{"compound": "TlEuC2O6", "space_group": "#82", "system": "at 300 kelvin", "method": "ML-r²SCAN", "median free path (heat carriers) [nm]": 9}
{"compound": "BaMoF7", "space_group": "Pcca", "system": "at 300 K", "method": "ML-r2SCAN+U", "median free path (heat carriers) [nm]": 2.2}